Sr2AlGeS5 (Amm2) / ML-r²SCAN / mean electron mass: 1.0 m_e
C8H24AsPbSi2 (P-1) / ML-r2SCAN+rVV10 / mean electron mass: 1.0 m_e
Ag3GeP7 (P21/m) / ML-r²SCAN / mean electron mass: 0.4 m_e
dinickel orthosilicate (Ni$_{2}$SiO$_{4}$) (P2$_{1}$/c) / ML-r²SCAN / mean electron mass: 16 m_e
Li$_{2}$V$_{2}$Mo$_{2}$P$_{4}$O$_{21}$ (P4$_{2}$/nnm) / ML-r2SCAN+rVV10 / mean electron mass: 11 m_e
Bi7As9O23 (P1) / ML-r²SCAN / mean electron mass: 1.7 m_e
potassium yttrium borohydride (KY(BH$_{4}$)$_{4}$) (P1) / ML-r²SCAN / mean electron mass: 2.5 m_e
Sr$_{5}$Si$_{3}$O$_{12}$ (I4$_{1}$/a) / ML-r2SCAN+U / mean electron mass: 3 m_e